Estimates, from a fitted model

Pd0.96Ca0.04: ML-estimated shear modulus G = 49.5 GPa

The ML-estimated shear modulus of LaAlPd2 (room temperature) is 31.2 gigapascals.